The standard ML-estimated melting point T_m of Cs3PrBr1.5F4.5 is 1060 K.
Near room temperature, the ML-estimated melting point of K3ScF6 is 1153 kelvin.